Surrogate-model predictions

The $\mathrm{Cl_{C}}$–$\mathrm{N_{C}}$ pair in 4H-CSi was studied in estimated HSE06, where its binding energy E$_b$ for neutral pair from neutral constituents (isolated defects minus complex) equals 1.12 eV. The $\mathrm{Al_{Hf}}$–$\mathrm{Be_{Hf}}$ pair in ferroelectric orthorhombic HfO$_2$ was studied in ML-predicted HSE06, where its binding energy E$_b$ for ($\mathrm{Al_{Hf}}$–$\mathrm{Be_{Hf}}$)$^{×}$ formed from $\mathrm{Al_{Hf}}^{×}$ + $\mathrm{Be_{Hf}}^{×}$ (isolated defects minus complex) equals 1.45 eV. The $\mathrm{S_{N}}$–$\mathrm{W_{Ga}}$ pair in GaN was studied in ML-estimated HSE06 (remark: shallow levels aren't counted), where its transition level ε(+/0) measured from the VBM equals 3.12 eV. Within ML-estimated HSE06, B on Si's site next to Y on Si's site in α-quartz SiO2 [P3221] (remark: shallow levels aren't counted) is found to have a transition level ε(0/-) measured from the VBM of 2.24 eV.